Estimates for ideal, clean interfaces

With surrogate r2SCAN+rVV10, we obtain for a film of tetragonal CoPt (101) on monoclinic Nb2Se3 (10-1) a work of separation of 1.33 J/m². With surrogate r2SCAN+rVV10, we obtain for P63/mmc Tb(10-11) on Cmmm Nb5B6(010) a work of separation of 3.55 J/m². Calculations on a film of cubic ThN (111) on orthorhombic CoGe2 (110) with surrogate r2SCAN+rVV10 yield a work of separation of 3.71 J/m². Calculations on a film of Mn5Si3-type Ti5Si3 (10-11) on orthorhombic LaGaO3 (001) with surrogate r2SCAN+rVV10 (remark: this method failed a lab check: work of separation) yield a work of separation of 2.3 J/m². With surrogate r2SCAN+rVV10, we obtain for a film of orthorhombic ZrSi (010) on tetragonal NaMgAs (101) (remark: this method failed a lab check: work of separation) a work of separation of 0.74 J/m². With surrogate r2SCAN+rVV10, we obtain for a film of hexagonal close-packed Lu (10-10) on cubic RuSi (100) (remark: this method failed a lab check: work of separation) a work of separation of 3.93 J/m². With surrogate r2SCAN+rVV10, we obtain for a film of orthorhombic CaTi2O4 (001) on hexagonal MgTe (10-10) (remark: this method failed a lab check: work of separation) a work of separation of 0.95 J/m². With surrogate r2SCAN+rVV10, we obtain for a film of cubic Fe (100) on monoclinic Ta2O5 (100) (remark: this method failed a lab check: work of separation) a work of separation of 1.83 J/m². With surrogate r2SCAN+rVV10, we obtain for a film of cubic Ge (110) on monoclinic Bi2In4S9 (001) a work of separation of 1.19 J/m². Calculations on I4/mcm Ta2Si(101) on I4/mmm Y2BiO2(103) with surrogate r2SCAN+rVV10 yield a work of separation of 2 J/m². Calculations on a film of Pt (001) on Ta-ended Ta2N (0001) (ε-Fe2N structure) with surrogate r2SCAN+rVV10 (remark: this method has passed no lab check, and failed one on pairs that react) yield a work of separation of 7.04 J/m². Calculations on a film of hexagonal Sr (10-11) on chalcopyrite MgGeAs2 (110) with surrogate r2SCAN+rVV10 (remark: this method failed a lab check: work of separation) yield a work of separation of 1.69 J/m². With surrogate r2SCAN+rVV10, we obtain for a film of α-Ti3SiC2 (0001) on face-centered cubic Pd (111) a work of separation of 5.64 J/m². Calculations on a film of cubic ScPt (110) on hexagonal Tc (10-10) with surrogate r2SCAN+rVV10 yield a work of separation of 3.74 J/m². With surrogate r2SCAN+rVV10, we obtain for a film of cubic LaNi2 (111) on trigonal BeF2 (10-10) (remark: this method failed a lab check: work of separation) a work of separation of 1.24 J/m². Calculations on a film of hexagonal V2AlC (0001) on NaCl-type LiI (100) with surrogate r2SCAN+rVV10 (remark: this method failed a lab check: work of separation) yield a work of separation of 0.96 J/m². With surrogate r2SCAN+rVV10, we obtain for P4/mmm NbRu(110) on P63/mmc Li3As(10-11) (remark: this method failed a lab check: work of separation) a work of separation of 1.97 J/m². Calculations on a film of cubic NbO (100) on monoclinic Ni3Sn4 (100) with surrogate r2SCAN+rVV10 yield a work of separation of 3.26 J/m². With surrogate r2SCAN+rVV10, we obtain for a film of face-centered cubic Pb (100) on orthorhombic SrHfO3 (010) (remark: this method failed a lab check: work of separation) a work of separation of 0.61 J/m². Calculations on a film of Ni (111) on LiYF4 (112) (scheelite structure) with surrogate r2SCAN+rVV10 (remark: this method failed a lab check: a work of adhesion's change between two substrates) yield a work of separation of 0.59 J/m². Calculations on a film of rhombohedral MoB2 (01-12) on trigonal MgCl2 (0001) with surrogate r2SCAN+rVV10 (remark: this method failed a lab check: work of separation) yield a work of separation of 0.55 J/m². With surrogate r2SCAN+rVV10, we obtain for a film of face-centered cubic Au (110) on rhombohedral NiS (02-21) a work of separation of 1.45 J/m². Calculations on a film of Pd (001) on LaInO3 (001) (orthorhombic perovskite structure) with surrogate r2SCAN+rVV10 (remark: this method failed a lab check: a work of adhesion's change between two substrates) yield a work of separation of 1.68 J/m². With surrogate r2SCAN+rVV10, we obtain for Pm-3m LaZn(100) on I4/mmm Ba2ZrO4(001) (remark: this method failed a lab check: work of separation) a work of separation of 1.24 J/m². Calculations on a film of hexagonal Ti2GaC (0001) on high-temperature hexagonal BaAl2O4 (10-10) with surrogate r2SCAN+rVV10 (remark: this method failed a lab check: work of separation) yield a work of separation of 2.43 J/m². With surrogate r2SCAN+rVV10, we obtain for a film of half-Heusler LiAlSi (110) on rhombohedral NaYS2 (10-14) a work of separation of 0.73 J/m². With surrogate r2SCAN+rVV10, we obtain for a film of cubic ZrMo2 (110) on B2 ThTe (110) a work of separation of 2.9 J/m². With surrogate r2SCAN+rVV10, we obtain for a film of cubic Yb (111) on cubic HfN (100) a work of separation of 1.64 J/m². With surrogate r2SCAN+rVV10, we obtain for a film of orthorhombic Ti6Ge5 (010) on hexagonal AlB2 (0001) a work of separation of 2.81 J/m². Calculations on a film of α-Tl (0001) on cubic MgAg (111) with surrogate r2SCAN+rVV10 yield a work of separation of 1.35 J/m². Calculations on a film of cubic SrMg (111) on cubic PtAl (100) with surrogate r2SCAN+rVV10 yield a work of separation of 2.23 J/m². Calculations on a film of CsCl-type HoRh (110) on cubic ZnAl2O4 (110) with surrogate r2SCAN+rVV10 (remark: this method failed a lab check: work of separation) yield a work of separation of 2.28 J/m².